Machine-learning estimates, not calculations

Calculations on a monoclinic TaTe$_{2}$ (20$\bar{1}$)/B2 PrHg (111) stack with surrogate r²SCAN+rVV10 yield an interface separation energy of 1.43 J/m².
Calculations on a CsCl-type YAg (110)/ReO3-type ScF$_{3}$ (110) stack with surrogate r²SCAN+rVV10 (remark: this method failed a lab check: work of separation) yield an interface separation energy of 0.99 J/m².
Calculations on a hexagonal MoC (11$\bar{2}$0)/PuBr3-type DyCl$_{3}$ (010) stack with surrogate r²SCAN+rVV10 (remark: this method failed a lab check: work of separation) yield an interface separation energy of 0.73 J/m².
Calculations on a D03 LaMg$_{3}$ (100)/MgCu2-type YPt$_{2}$ (110) stack with surrogate r²SCAN+rVV10 yield an interface separation energy of 3 J/m².
With surrogate r²SCAN+rVV10, we obtain for Fm-3m CsF(110) on Pm-3m KZnF3(100) an interface separation energy of 0.64 J/m².
With surrogate r²SCAN+rVV10, we obtain for a hexagonal LaSeF (0001)/3R-CuCrO$_{2}$ (1$\bar{1}$02) stack an interface separation energy of 0.93 J/m².
Calculations on a tetragonal Cr$_{5}$B$_{3}$ (101)/rhombohedral CaCO$_{3}$ (10$\bar{1}$4) stack with surrogate r²SCAN+rVV10 (remark: this method failed a lab check: work of separation) yield an interface separation energy of 1.23 J/m².
Calculations on I4/mmm NbGa3(001) on C2/c BiO2(100) with surrogate r²SCAN+rVV10 (remark: this method failed a lab check: work of separation) yield an interface separation energy of 2.62 J/m².